* amorphous Ta36As27Se29Te8: ML-r2SCAN+rVV10 (remark: a learned potential made the glass) dens. 8.52 g cm⁻³
* In0.3125Ga0.6875As0.125Sb0.875–Ga0.6875In0.3125As heterointerface grown on GaSb(001): ML-HSE06 with spin–orbit coupling (remark: this method failed a lab check) conduction-band edge of In0.3125Ga0.6875As above that of In0.3125Ga0.6875As0.125Sb0.875 -0.57 eV
* CuSrGe4O10 (P4/ncc, #130), migration of the strontium vacancy, ion charge: 2, path: the easiest: ML-r2SCAN on a learned potential's paths migration energy ΔE_m 2.96 eV
* Si65S35 glass: ML-r2SCAN meta-GGA (remark: a learned potential made the glass) total dielectric constant (electronic + ionic) 9.1